melt-quenched amorphous SiLaAlYOx (Si:La:Al:Y = 32:26:23:19)
functional: an ML model of a learned potential
density: 4.2 g/cm³

melt-quenched amorphous Ge–Si–As–Se (26 at.% Ge, 13 at.% Si, 37 at.% As and 24 at.% Se)
functional: an ML model of a learned potential
density: 4.3 g/cm³